Estimates, from a fitted model

# ML-estimated Debye temperature [K]; ML-estimated thermal conductivity [W/(m K)]; ML-estimated average volume per atom [Å³]
Al0.909Se0.101Co0.495Ni0.495: 501, 17.9, 12.53
ZrP1.6S0.4: 478, 10.4, 17.24
CuH2: 412, 5.9, 7.43
NaFe0.97Ga0.03Ge: 285, 3.67, 18.49
Ni3IrSi: 352, 7.2, 11.58
FeHfSe3: 202, 2.26, 22.0
Ge2Rh: 340, 15.2, 15.90
BaCu5P3: 303, 17.5, 16.45
LaFePO0.98F0.02: 362, 3.81, 16.78
SiP2W5: 365, 13.7, 14.22
P4_2/mnm Hf2.7Ni2S0.3: 278, 8.8, 16.55
Im-3 LuFe4As12: 409, 2.84, 16.53
TaAlRu: 345, 13.4, 15.34
PrSc2Ge2: 338, 6.0, 22.4
CaIr2Ge2: 291, 28.7, 17.76
Ti0.072Rh0.288Ir0.58Se2: 245, 3.18, 19.24
AgAs2: 215, 3.97, 20.9
CaCu3Hf4O12: 491, 2.73, 11.16
FeTe4As2: 172, 1.74, 26.5
Nd2Re2.8Tc0.2Si5: 355, 4.76, 17.21
Im-3m LaHfGa: 227, 3.40, 25.5
Pd9Ag2Cs: 242, 39.4, 16.93
P-1 C8H4O6F: 288, 2.27, 10.52
Mn2.2Co10.8: 449, 58, 11.56